These calculated values have been blurred a little, so none is exact

The complex formed by a La-for-Hf substitution and a Ta-for-Hf substitution in HfO2 [Pca21] was studied in approximate HSE06 (remark: the host may rearrange around La_Hf–Ta_Hf(+2); the host may rearrange around La_Hf(+1)), where its E_bind (La_Hf⁺¹ + Ta_Hf⁺¹ ⇌ (La_Hf-Ta_Hf)⁺², energy cost of separating the pair) equals 0.03 eV.